Neural-network predictions for possibly hypothetical materials (not calculations):

Calculations on V3Pd/amorphous Al2O3 with ML-r²SCAN (remark: a learned potential made the glass; this method failed a lab check) yield an effective work function of 4.14 eV.
With ML-r²SCAN, we obtain for crystalline ReN/amorphous Al2O3 (remark: a learned potential made the glass; this method failed a lab check) an effective work function of 4.75 eV.
Calculations on Cu3La/amorphous Al2O3, with 4.5 O/nm² at the interface with ML-r²SCAN (remark: a learned potential made the glass; this method failed a lab check) yield an effective work function of 3.61 eV.
With ML-r²SCAN, we obtain for largely disordered Ti3Sc/amorphous Al2O3 (remark: a learned potential made the glass; this method failed a lab check) an effective work function of 3.46 eV.
Calculations on FeTi/amorphous HfO2 with ML-r²SCAN (remark: a learned potential made the glass; this method failed a lab check) yield an effective work function of 3.61 eV.
With ML-r²SCAN, we obtain for largely disordered Al3Mg/amorphous HfSiO4 (remark: a learned potential made the glass; this method failed a lab check) an effective work function of 3.74 eV.
Calculations on largely disordered TaTl/amorphous HfO2, with 7 O/nm² at the interface with ML-r²SCAN (remark: a learned potential made the glass; this method failed a lab check) yield an effective work function of 4.35 eV.
Calculations on crystalline Zr3ScN4/amorphous HfO2, with 2 O/nm² at the interface with ML-r²SCAN (remark: a learned potential made the glass; this method failed a lab check) yield an effective work function of 3.89 eV.
Calculations on Pb3Ni/amorphous Al2O3 with ML-r²SCAN (remark: a learned potential made the glass; this method failed a lab check) yield an effective work function of 4.12 eV.
With ML-r²SCAN, we obtain for Mn3Ba on amorphous Al2O3 with 2 O/nm² between them (remark: a learned potential made the glass; this method failed a lab check) an effective work function of 3.25 eV.
Calculations on crystalline ZrVN2/amorphous HfO2, with 7 O/nm² at the interface with ML-r²SCAN (remark: a learned potential made the glass; this method failed a lab check) yield an effective work function of 4.63 eV.
Calculations on crystalline Ca3Os/amorphous ZrO2 with ML-r²SCAN (remark: a learned potential made the glass; this method failed a lab check) yield an effective work function of 3.50 eV.
With ML-r²SCAN, we obtain for IrMo on amorphous HfO2 with 7 O/nm² between them (remark: a learned potential made the glass; this method failed a lab check) an effective work function of 5.15 eV.
With ML-r²SCAN, we obtain for HfOs/amorphous SiO2 (remark: a learned potential made the glass; this method failed a lab check) an effective work function of 3.77 eV.
Calculations on Rh3Mg/amorphous HfO2 with ML-r²SCAN (remark: a learned potential made the glass; this method failed a lab check) yield an effective work function of 4.09 eV.
Calculations on Bi3Zr/amorphous ZrO2, with 4.5 O/nm² at the interface with ML-r²SCAN (remark: a learned potential made the glass; this method failed a lab check) yield an effective work function of 4.13 eV.
With ML-r²SCAN, we obtain for crystalline Ir3Tc/amorphous ZrO2 (remark: a learned potential made the glass; this method failed a lab check) an effective work function of 4.78 eV.
Calculations on crystalline Nb3Zn/amorphous ZrO2, with 4.5 O/nm² at the interface with ML-r²SCAN (remark: a learned potential made the glass; this method failed a lab check) yield an effective work function of 3.83 eV.
With ML-r²SCAN, we obtain for MgZr/amorphous Al2O3, with 4.5 O/nm² at the interface (remark: a learned potential made the glass; this method failed a lab check) an effective work function of 3.40 eV.
Calculations on BaPb/amorphous HfO2, with 4.5 O/nm² at the interface with ML-r²SCAN (remark: a learned potential made the glass; this method failed a lab check) yield an effective work function of 3.74 eV.
Calculations on crystalline Hf on amorphous HfSiO4 with 2 O/nm² between them with ML-r²SCAN (remark: a learned potential made the glass; this method failed a lab check) yield an effective work function of 3.85 eV.
With ML-r²SCAN, we obtain for Tc3Tl/amorphous HfSiO4 (remark: a learned potential made the glass; this method failed a lab check) an effective work function of 4.28 eV.
With ML-r²SCAN, we obtain for Tl3Nb/amorphous HfO2 (remark: a learned potential made the glass; this method failed a lab check) an effective work function of 3.87 eV.
Calculations on Al3Hf/amorphous HfO2 with ML-r²SCAN (remark: a learned potential made the glass; this method failed a lab check) yield an effective work function of 3.50 eV.